Machine-learning estimates, not calculations

Cmcm YGe(010) on top of P4/mmm PdHg(110) by ML-estimated r2SCAN+rVV10 -> interface separation energy 2.34 J/m^2
Im-3m Mo(100) on top of Fm-3m Cu(110) by ML-estimated r2SCAN+rVV10 -> interface separation energy 3.93 J/m^2
Pnma PtGe(001) on top of I-42m Cu₂CdSnTe₄(101) by ML-estimated r2SCAN+rVV10 (remark: this method failed a lab check: work of separation) -> interface separation energy 1.29 J/m^2
Fm-3m LiI(100) on top of I-42d CuAlTe₂(001) by ML-estimated r2SCAN+rVV10 -> interface separation energy 0.19 J/m^2
Imma BaAg₂(011) on top of I-42d AgGaSe₂(101) by ML-estimated r2SCAN+rVV10 (remark: this method failed a lab check: work of separation) -> interface separation energy 1.11 J/m^2
P6₃/mmc Pt₂B(0001) on top of Fm-3m Li₂S(111) by ML-estimated r2SCAN+rVV10 (remark: this method failed a lab check: work of separation) -> interface separation energy 1.25 J/m^2
Fd-3m Ti₂C(111) on top of Pbcn W₂C(101) by ML-estimated r2SCAN+rVV10 -> interface separation energy 5.14 J/m^2
Im-3m V(110) on P63mc CuI(11-20) by ML-estimated r2SCAN+rVV10 (remark: this method failed a lab check: work of separation) -> interface separation energy 1.82 J/m^2